Estimates, from a fitted model

For each compound: ML-estimated Debye θ [kelvins]; ML-estimated heat conductivity [W m⁻¹ K⁻¹]; ML-estimated enthalpy of formation [eV/atom]; ML-estimated highest phonon frequency [cm^-1]; ML-estimated average atomic volume [Å³]
lanthanum ruthenium sulfide (LaRu4S12) (Im-3, cubic) 402, 4.8, -0.79, 454, 17.14
intermetallic Ti1.49Ni0.51 381, 9, -0.25, 304, 15.30
vanadium nitride (V2N) 675, 32, -0.95, 651, 10.57
Nb1.06Co1.94 447, 16, -0.18, 350, 12.95
intermetallic Hf2.05Ni2Sn0.95 319, 16, -0.60, 254, 16.80
europium hydride (EuH5) 307, 4.0, -0.35, 2060, 10.78
lutetium germanide (LuGe3) 290, 23, -0.48, 219, 19.00
niobium tantalum cobalt arsenide (Nb0.752Ta0.048CoAs) 383, 3.4, -0.52, 342, 14.35
YRe2SiB 361, 14, -0.53, 625, 15.38
CuPt4 266, 52, -0.04, 201, 14.47
titanium manganese telluride (Ti2MnTe) (P6_3/mmc, hexagonal) 328, 4.8, -0.49, 290, 17.14
intermetallic ZrSn 294, 14, -0.69, 223, 22.4
gadolinium iron phosphide (GdFeP3) (I4mm, tetragonal) 443, 4.0, -0.92, 447, 16.14
WSb 294, 17, 0.08, 228, 19.55
Ca3B2Cr2P2O5 444, 3.3, -2.27, 1223, 14.31
ruthenium antimonide (RuSb3) 269, 4.7, -0.23, 242, 23.6